Estimated by a model fitted to DFT

YbIn (100)/VB2 (10-12) junction; ML-predicted r²SCAN+rVV10; ideal work of separation 3.01 J/m²